Approximate values from a learned model for possibly hypothetical materials (not first-principles results)

Pt2(VF6)F2 in P-3m1
functional: ML-r2SCAN
formation enthalpy: -1.96 eV atom⁻¹

orthorhombic SrCa<sub>2</sub> in Cmcm
functional: ML-r2SCAN
formation enthalpy: 0.02 eV atom⁻¹

orthorhombic Er<sub>3</sub>V<sub>2</sub>Sb<sub>3</sub>Pd<sub>4</sub> in Pmmm
functional: ML-r2SCAN
formation enthalpy: -0.87 eV atom⁻¹

orthorhombic Y<sub>4</sub>GaN<sub>5</sub> in Pca2<sub>1</sub>
functional: ML-r2SCAN
formation enthalpy: -1.63 eV atom⁻¹

tetragonal Y<sub>4</sub>SiS<sub>3</sub> in I4/mmm
functional: ML-r2SCAN
formation enthalpy: -2.00 eV atom⁻¹

NaSmY2S6 in Pm
functional: ML-r2SCAN
formation enthalpy: -1.99 eV atom⁻¹

monoclinic Lu<sub>2</sub>EuSiO<sub>6</sub> in C2/c
functional: ML-r²SCAN+rVV10
formation enthalpy: -3.59 eV atom⁻¹

BaSrCa in Fmm2
functional: ML-r2SCAN
formation enthalpy: 0.02 eV atom⁻¹

tetragonal CaScRu<sub>2</sub>Sn<sub>2</sub> in P4/nmm
functional: ML-r2SCAN
formation enthalpy: -0.55 eV atom⁻¹

orthorhombic BaBe<sub>2</sub>Si<sub>2</sub>O<sub>7</sub> in Pnma
functional: ML-r2SCAN
formation enthalpy: -3.16 eV atom⁻¹

orthorhombic Sr<sub>2</sub>PdF<sub>6</sub> in Cmce
functional: ML-r2SCAN
formation enthalpy: -3.31 eV atom⁻¹

hexagonal Hf<sub>5</sub>Zr<sub>3</sub>Ti in P6<sub>3</sub>/mcm
functional: ML-r2SCAN
formation enthalpy: 0.03 eV atom⁻¹

hexagonal Cu<sub>6</sub>TeSe<sub>4</sub> in P6<sub>3</sub>mc
functional: ML-r²SCAN+rVV10
formation enthalpy: -0.11 eV atom⁻¹

orthorhombic LiH<sub>2</sub>SI in Pmma
functional: ML-r²SCAN+rVV10
formation enthalpy: -0.64 eV atom⁻¹

cubic manganese ditelluride (MnTe<sub>2</sub>) in Pa-3
functional: ML-r²SCAN+rVV10
formation enthalpy: -0.38 eV atom⁻¹

CdGd2Ga4TiO12 in P-1
functional: ML-r2SCAN
formation enthalpy: -2.63 eV atom⁻¹